GdScO3 (Pnma) | ML-r²SCAN | ε_∞ 4.48
BiSc3Te6 (P2_1/m, #11) | ML-r²SCAN | ε_∞ 14.8
Al2TiO5 (Pnma, #62) | ML-r²SCAN | ε_∞ 3.98
KPt2Te3 (R-3m, #166) | ML-r²SCAN | ε_∞ 11.9